Machine-learning estimates, not calculations

ML-predicted r2SCAN+rVV10 run on P63/mmc Hf(10-10) on Pmn21 AgCu2PS4(110) (remark: this method failed a lab check: work of separation) finished: separation work = 2.78 J m-2